Machine-learning estimates, not calculations

| crystal | method | remark | work of separation per unit area [J m⁻²] |
|---|---|---|---|
| tetragonal TiSb2 (110) on an orthorhombic Hf3AlN (001) substrate | ML-estimated r2SCAN+rVV10 | - | 2.3 |
| tetragonal ZrSiS (001) on a rhombohedral Sb (01-15) substrate | ML-estimated r2SCAN+rVV10 | - | 0.3 |
| α-SeO2 (100) on a SiO2 (101) (I-42d) substrate | ML-estimated r2SCAN+rVV10 | - | 0.9 |
| P4/nmm LaOF(100) on F-43m ZnSe(110) | ML-estimated r2SCAN+rVV10 | - | 1.2 |
| cubic Fe4N (111) on a cubic SrHg (100) substrate | ML-estimated r2SCAN+rVV10 | - | 2.2 |
| orthorhombic Pd3Te2 (010) on a cubic Ba2MgWO6 (110) substrate | ML-estimated r2SCAN+rVV10 | this method failed a lab check: work of separation | 0.8 |
| I4/mmm In(110) on I-42d CuInSe2(110) | ML-estimated r2SCAN+rVV10 | this method failed a lab check: work of separation | 0.6 |
| pyrochlore Gd2Ti2O7 (100) on an orthorhombic Ag2BaSnSe4 (001) substrate | ML-estimated r2SCAN+rVV10 | - | 0.9 |
| tetragonal Ta2Si (211) on a TaN (10-11) (P-6m2) substrate | ML-estimated r2SCAN+rVV10 | - | 4.6 |
| α-Ti3SiC2 (0001) on a rhombohedral NaRhO2 (0001) substrate | ML-estimated r2SCAN+rVV10 | this method failed a lab check: work of separation | 1.2 |
| tetragonal YSi2 (101) on a tetragonal Hf3Ge2 (111) substrate | ML-estimated r2SCAN+rVV10 | - | 3.2 |
| Fm-3m ScSb(100) on P63/mcm Zr5Si3(10-10) | ML-estimated r2SCAN+rVV10 | - | 2.3 |
| tetragonal CoSn2 (100) on an α-Ti3SiC2 (0001) substrate | ML-estimated r2SCAN+rVV10 | - | 3.1 |
| hexagonal Zr5Al3C (0001) on a Mn5Si3-type Y5Si3 (0001) substrate | ML-estimated r2SCAN+rVV10 | - | 2.7 |
| tetragonal NbP (001) on a tetragonal Cr5B3 (001) substrate | ML-estimated r2SCAN+rVV10 | - | 4.9 |
| cubic YPd3 (100) on a tetragonal Ta2Si (101) substrate | ML-estimated r2SCAN+rVV10 | - | 4.1 |